- YGeB2 (Immm): ML-DFT (r2SCAN) ε2 at 633 nm 16.3
- Sr5Ge3 (P63/mcm): ML-DFT (r2SCAN) lattice vibrational free energy at 600 K -230 meV per atom
- CaAg2SnSe4 (I-42m): ML-r2SCAN+rVV10 c-axis electron effective mass 0.189 m0
- V3H30C16N3O20 (P3), 300 K: ML-DFT (r2SCAN) Λ_median of heat-carrying phonons 11.4 nm